Estimates for ideal, clean interfaces

formula; theory; remark; result
Au (001)–tetragonal zirconia-type HfO2 (001) interface; surrogate r2SCAN+rVV10; this method failed a lab check: a work of adhesion's change between two substrates; work of separation (WoS) 0.7 J/m^2
Pm-3m TiIr3 (100)/P4_2/ncm AuI (001) junction; surrogate r2SCAN+rVV10; this method failed a lab check: work of separation; work of interfacial separation 1.3 J/m^2
Fm-3m Ir(100) on Pm-3m ScPd3(100); surrogate r2SCAN+rVV10; -; work of interfacial separation 5.7 J/m^2
I4/mmm TiAl3 (001)/Pm-3m MgAu (100) junction; surrogate r2SCAN+rVV10; -; work of interfacial separation 2.7 J/m^2
F-43m GaP(110) on R-3m NaErS2(0001); surrogate r2SCAN+rVV10; -; work of interfacial separation 0.3 J/m^2
Fm-3m HfC (100)/P4/mmm K2PtCl4 (001) junction; surrogate r2SCAN+rVV10; this method failed a lab check: work of separation; work of interfacial separation 0.3 J/m^2
I-42d AgGaTe2(110) on R3c LiNbO3(11-20); surrogate r2SCAN+rVV10; -; work of interfacial separation 0.5 J/m^2
P6_3/mmc Ti2AlC (0001)/Pnnm PtGe2 (101) junction; surrogate r2SCAN+rVV10; -; work of interfacial separation 4 J/m^2
Fd-3m ScNi2 (100)/Im-3m Li (100) junction; surrogate r2SCAN+rVV10; -; work of interfacial separation 2.2 J/m^2
Cmcm Zr3AlN (010)/P-3m1 CaZn2P2 (0001) junction; surrogate r2SCAN+rVV10; this method failed a lab check: work of separation; work of interfacial separation 2.6 J/m^2
P4_2/nmc ZrO2 (101)/Fm-3m Rb2TeCl6 (111) junction; surrogate r2SCAN+rVV10; -; work of interfacial separation 0.4 J/m^2
R-3c Ti2O3 (11-20)/P4_2/mnm CrO2 (100) junction; surrogate r2SCAN+rVV10; -; work of interfacial separation 3.9 J/m^2
R-3m Cs2O(10-14) on I4mm Pb2ZrTiO6(110) [perovskite (100)]; surrogate r2SCAN+rVV10; -; work of interfacial separation 2 J/m^2
P6_3/mmc Ti2GaC (0001)/P4/mbm Ta3B2 (100) junction; surrogate r2SCAN+rVV10; -; work of interfacial separation 4.6 J/m^2
P6_3/mmc Ta2AlC (0001)/P6_3/mmc Ti2InN (0001) junction; surrogate r2SCAN+rVV10; -; work of interfacial separation 6 J/m^2
F-43m GaP (111)B/F-43m ZnSe (111)A junction; surrogate r2SCAN+rVV10; -; work of interfacial separation 1.9 J/m^2
P4/mmm TaRu (110)/Fd-3m TiW (100) [bcc (100)] junction; surrogate r2SCAN+rVV10; -; work of interfacial separation 4.8 J/m^2
Pnma NiSi(111) on P63/mmc Dy(10-10); surrogate r2SCAN+rVV10; -; work of interfacial separation 3.5 J/m^2
Pm-3m VTc (110)/Pbcn AlTaO4 (001) junction; surrogate r2SCAN+rVV10; this method failed a lab check: work of separation; work of interfacial separation 1.8 J/m^2
I-4 Zr3Te(101) on P-6m2 WC(10-11); surrogate r2SCAN+rVV10; -; work of interfacial separation 3.9 J/m^2
I41/amd YVO4(100) on R-3m KLaO2(0001); surrogate r2SCAN+rVV10; -; work of interfacial separation 0.5 J/m^2
Pm-3m LaCd (100)/C2/m Gd3BiO3 (001) junction; surrogate r2SCAN+rVV10; this method failed a lab check: work of separation; work of interfacial separation 2.2 J/m^2
Pnma SrRuO3 (100)/I-42d CuInSe2 (110) junction; surrogate r2SCAN+rVV10; this method failed a lab check: work of separation; work of interfacial separation 1.4 J/m^2
Fm-3m NaH (100)/P6_3/mmc MoSe2 (0001) junction; surrogate r2SCAN+rVV10; -; work of interfacial separation 0.3 J/m^2
Im-3m Na(110) on C2/m NbSb2(001); surrogate r2SCAN+rVV10; -; work of interfacial separation 1.5 J/m^2
P4/nmm SmSF (001)/P-4m2 AlGaAs2 (100) [zincblende (110)] junction; surrogate r2SCAN+rVV10; -; work of interfacial separation 0.8 J/m^2
Sr (001)–BaO-terminated BaTiO3 (001) interface; surrogate r2SCAN+rVV10; this method failed a lab check: a work of adhesion's change between two substrates; work of separation (WoS) 0.4 J/m^2
Cmcm HfSi2(010) on Fd-3m C(110); surrogate r2SCAN+rVV10; this method failed a lab check: work of separation; work of interfacial separation 4.5 J/m^2
Fd-3m Pd13Te3 (100)/P4/mmm CuAu (101) junction; surrogate r2SCAN+rVV10; -; work of interfacial separation 2.7 J/m^2
Pm-3m MgPd (110)/Fm-3m Cu (110) junction; surrogate r2SCAN+rVV10; -; work of interfacial separation 2.9 J/m^2
Pbcm CaNb2O4 (010)/P-3m1 MgBe2N2 (0001) junction; surrogate r2SCAN+rVV10; -; work of interfacial separation 0.6 J/m^2
Fm-3m TiC (100)/Fm-3m SnF3 (100) junction; surrogate r2SCAN+rVV10; this method failed a lab check: work of separation; work of interfacial separation 0.7 J/m^2